{"formula": "Fm-3m Fe3Al(110) on Cc Ga2Se3(010)", "xc": "ML-r²SCAN+rVV10 with HSE06 band edges", "remark": "this method failed a lab check", "Schottky barrier Φn [eV]": 0.75}
{"formula": "Cd2Sn2SbAs3", "sg": "C2", "case": "C on As's site", "xc": "ML-r²SCAN with HSE06 band edges", "remark": "further charges may be stable", "(-1/0) level relative to the valence band maximum [eV]": 0.01}
{"formula": "a-(Nb2O5)0.476(La2O3)0.466(GeO2)0.058", "xc": "ML-r²SCAN+rVV10", "remark": "a learned potential made the glass", "formation energy per atom (E_form) [eV/atom]": -3.31}
{"formula": "GaNi3(110) surface", "sg": "Fm-3m, no. 225", "xc": "ML-PBEsol", "work function Φ [eV]": 4.85}
{"formula": "Mo3Ga16C6N12", "sg": "Cm, no. 8", "xc": "ML-HSE06", "ΔEf [eV/atom]": -0.23}
{"formula": "IrFeZnMnTa3", "sg": "Amm2, no. 38", "xc": "ML-r2SCAN", "electrical resistivity at 300 K [uOhm cm]": 86}
{"formula": "ThSrBaS4", "sg": "C2/m, no. 12", "xc": "ML-r²SCAN+rVV10", "bulk modulus [GPa]": 52}
{"formula": "RbSiH3", "sg": "P21/m", "xc": "ML-r2SCAN", "conduction-band effective mass [m₀]": 0.65}
{"formula": "a-(SiO2)0.615(CaO)0.344(Al2O3)0.042", "xc": "ML-r²SCAN+rVV10", "remark": "a learned potential made the glass", "elastic modulus [GPa]": 71}
{"formula": "amorphous Si90La5Co5 oxide", "xc": "an ML model of a learned potential", "mass density ρm [g/cm3]": 2.41}
{"formula": "La2O2Te (103) covered by CrCl3 (0001)", "xc": "ML-r²SCAN+rVV10 with HSE06 band edges", "valence-band edge of the film above that of the substrate [eV]": -3.20}
{"formula": "a-(P2O5)0.54(Ga2O3)0.46", "xc": "ML-r²SCAN with HSE06's shift", "remark": "a learned potential made the glass; this method failed a lab check", "predicted optical band gap (Tauc) [eV]": 5.56}
{"formula": "Be3Ca2Fr2F12", "sg": "P213, no. 198", "xc": "ML-r2SCAN", "conduction-band effective mass [m₀]": 0.52}
{"formula": "Ga3NiCa3", "sg": "C2/m, no. 12", "case": "V_Ni^× defect, Ni-rich", "xc": "ML-r2SCAN", "defect formation enthalpy ΔHf [eV]": 1.04}
{"formula": "Ti4NaN5(31-2) surface", "sg": "C2/m, no. 12", "xc": "ML-r2SCAN", "specific surface energy [J/m^2]": 1.11}
{"formula": "monolayer α-In2Se3 (tetrahedral In down) on TaSe2", "xc": "ML-r²SCAN+rVV10 with HSE06 band edges", "remark": "this method failed a lab check", "Schottky barrier Φn [eV]": 1.29}